| Formula | Space group | Case | Theory | Remark | Result |
|---|---|---|---|---|---|
| La6GeAs3Se2 | C2/m, No. 12 | - | ML-r2SCAN+rVV10 | - | Drude plasma frequency 3.03 eV |
| LiNbO2(0001) with a CaSb2O6(11-20) overlayer | - | - | ML-r2SCAN+rVV10 | this method failed a lab check | ideal work of separation 1.49 J/m2 |
| Si–Y–P–O glass (17.5 at.% Si, 9.1 at.% Y, 7.1 at.% P and 66.3 at.% O) | - | - | ML-r2SCAN+rVV10 | a learned potential made the glass | Young modulus 70 GPa |
| Pa(110)/hexagonal MoS2(0001) interface | - | - | ML-r2SCAN+rVV10 with HSE06 band edges | this method failed a lab check | n-SBH 0.54 eV |
| Ca3Au4Al4 | Immm, No. 71 | - | ML-r2SCAN | - | ΔHf -0.71 eV per atom |
| CsPb2P5Se15 | Pc, No. 7 | - | ML-r2SCAN | - | ΔHf -0.36 eV per atom |
| Mg3ZnO4 | Pmmm | (102) surface, from the bulk band edges | ML-HSE06 | - | E_vac − E_VBM 5.79 eV |
| (211)-oriented TiRh surface | Pm-3m, No. 221 | - | ML-RPBE | - | DFT-RPBE CH3 adsorption energy 0.38 eV |
| FeTi6GeO16 | Pmmn, No. 59 | - | ML-r2SCAN+U | without LO-TO splitting | highest phonon wavenumber at q = 0 (without LO–TO splitting) 837 1/cm |
| GeTeSeS glass (atomic ratio Ge:Te:Se:S = 41:27:7:25) | - | - | ML-r2SCAN+rVV10 | a learned potential made the glass | formation energy per atom -0.08 eV per atom |
| Ga–O–N glass (40.8 at.% Ga, 55 at.% O and 4.1 at.% N) | - | - | ML-r2SCAN+rVV10 | a learned potential made the glass | mass density (ρ) 5.27 g/cm³ |
| ErMoO4F | P21/c, No. 14 | - | ML-r2SCAN | - | bulk modulus K 97 GPa |
| W3Te2S4 | P-6m2, No. 187 | - | ML-r2SCAN+rVV10 | - | ΔHf -0.59 eV per atom |
| amorphous La53Si42Y5 oxide | - | - | ML-HSE06 | a learned potential made the glass | predicted bandgap with tail states 5.60 eV |
| Sc5FeNi5Ir4Rh4 | I4/mmm | (100) surface | ML-r2SCAN | - | E_vac − EF 4.21 eV |
| RuSbTe | Pmn21, No. 31 | - | ML-r2SCAN | - | ρ(300 K) 60 μΩ-cm |
| Sr0.5Pb0.5TiO3/PbTiO3 heterojunction on KNbO3(001) | - | - | an ML model of a dielectric-dependent hybrid + spin-orbit coupling | this method failed a lab check | band offset VBM(Sr0.5Pb0.5TiO3) − VBM(PbTiO3) -0.13 eV |
| Cu3Zr4Rh2 | C2/m, No. 12 | - | ML-r2SCAN | without LO-TO splitting | highest phonon wavenumber at q = 0 (without LO–TO splitting) 238 1/cm |
| SrSnS3/K0.5Na0.5SbO3 heterojunction on PbSnO3(001) | - | - | an ML model of a dielectric-dependent hybrid + spin-orbit coupling | this method failed a lab check | band offset VBM(SrSnS3) − VBM(K0.5Na0.5SbO3) 0.06 eV |
| CdAs2O6(10-12) with a Na(100) overlayer | - | - | ML-r2SCAN+rVV10 | this method failed a lab check | ideal work of separation 2.19 J/m2 |
| Ca3Th2O7 | P21/c, No. 14 | interchange of one Ca atom and one Th atom, charge: 0 | ML-r2SCAN | - | E_f (close antisite pair) 0.73 eV |
| Re(0001) on In2O3(11−20) (corundum structure) | - | - | ML-r2SCAN+rVV10 | this method failed a lab check | ideal work of separation 2.44 J/m2 |
| amorphous Si0.6Ga0.4N1.2/GaN gate stack | - | - | ML-r2SCAN with hybrid band edges | a learned potential made the glass; this method failed a lab check | conduction band discontinuity (Si0.6Ga0.4N1.2 relative to GaN) 1.23 eV |
| CaAgSi2 | P21/m, No. 11 | - | ML-r2SCAN | - | ΔHf -0.34 eV per atom |